Estimates for ideal, clean interfaces

Ag(100) on NaErS2(0001) by surrogate r2SCAN+rVV10 (remark: this method failed a lab check: work of separation) → work of separation 0.4 J/m²
V6C5(0001) on CoSn(0001) by surrogate r2SCAN+rVV10 → work of separation 5.3 J/m²
BaBr2(100) on YF3(010) by surrogate r2SCAN+rVV10 → work of separation 0.3 J/m²
Y3Ge5(001) on ThOS(001) by surrogate r2SCAN+rVV10 (remark: this method failed a lab check: work of separation) → work of separation 0.9 J/m²
LiZn(100) on Ge(100) by surrogate r2SCAN+rVV10 (remark: this method failed a lab check: work of separation) → work of separation 1.8 J/m²
Mo(100) on Ag3Sn(001) by surrogate r2SCAN+rVV10 → work of separation 3.2 J/m²
Ni3N(0001) on MoSi2(110) by surrogate r2SCAN+rVV10 → work of separation 4.8 J/m²
LiPb(10-11) on CoSb3(110) by surrogate r2SCAN+rVV10 (remark: this method failed a lab check: work of separation) → work of separation 1.4 J/m²